Estimates from a network trained on simulations for real and hypothetical materials

With ML-r2SCAN, we obtain for hexagonal SrRu₂Au₃ (space group P6/mmm) a plasma frequency along the direction where it is highest of 4.84 eV.
With ML-r2SCAN, we obtain for Ca5PtAu2 (space group Pbam) a plasma frequency along the direction where it is highest of 3.17 eV.
With ML-r2SCAN, we obtain for tetragonal Sr₂CuZn₄Ge₃ (space group P4̄m2) a plasma frequency along the direction where it is highest of 4.62 eV.
With ML-r2SCAN, we obtain for orthorhombic InGe₂ (space group Cmcm) a plasma frequency along the direction where it is highest of 6.20 eV.
Calculations on tetragonal MoCoPd₂ (space group P4mm) with ML-r2SCAN yield a plasma frequency along the direction where it is highest of 5.31 eV.
Calculations on tetragonal Ni₅InP (space group P4/mmm) with ML-r2SCAN yield a plasma frequency along the direction where it is highest of 3.23 eV.
With ML-r2SCAN, we obtain for tetragonal LaAu₃Fe₄ (space group P4/mmm) a plasma frequency along the direction where it is highest of 4.15 eV.
Calculations on Zr4AuC2Bi (space group P-6m2) with ML-r2SCAN yield a plasma frequency along the direction where it is highest of 4.19 eV.